Properties predicted by machine learning for materials that may not exist:

ML-r2SCAN with hybrid band edges run on a-Al0.9Hf0.1O1.55/WSe2 monolayer gate stack (remark: a learned potential made the glass; this method failed a lab check) finished: ΔEc (Al0.9Hf0.1O1.55 relative to WSe2) = 1.4 eV
ML-r2SCAN+rVV10 run on C13H14N4O5 in P-1, #2 finished: CBM effective mass = 8 m0
ML-r2SCAN+U and HSE06 run on Mn3(AsO4)2 (manganese(II) arsenate) in P2_1/c, #14 finished: static dielectric constant ε0 = 12
ML-HSE06 run on CaNb2O6 (calcium metaniobate) in P4_2/mnm, #136, (001) surface, from the bulk band edges finished: IP = 6.0 eV
ML-r2SCAN and r2SCAN+rVV10 run on RbZn2Ac3Te6 in C2/m finished: ion-clamped dielectric constant = 6.7
ML-HSE06 run on Ge2TeO4 in P4_122, #91 finished: ion-clamped dielectric constant = 4.3
ML-HSE06 + SOC run on InP/In0.5Al0.5As0.6875Sb0.3125 heterojunction on a (001) InP substrate (remark: this method failed a lab check) finished: ΔEc (In0.5Al0.5As0.6875Sb0.3125 relative to InP) = 0.3 eV
ML-r2SCAN run on Co4Ag5 in I4/mmm, #139 finished: formation energy from the elements = 0.2 eV atom⁻¹
ML-r2SCAN run on La11Y5O24 in I4_1/a, #88, (La_Y + Y_La) defect complex, charge: 0 finished: energy cost of swapping two nearby atoms = 0.0 eV
ML-HSE06 run on Sr3V2Sn3O12 in I-42m, #121 finished: estimated energy band gap = 2.6 eV
ML-r2SCAN run on Sc5HfTi2N8 in C2/m finished: formation energy from the elements = -2.1 eV atom⁻¹
ML-r2SCAN with HSE06's shift run on amorphous Si80Zr16B4 oxide (remark: a learned potential made the glass; this method failed a lab check) finished: estimated Tauc-plot optical bandgap = 6.1 eV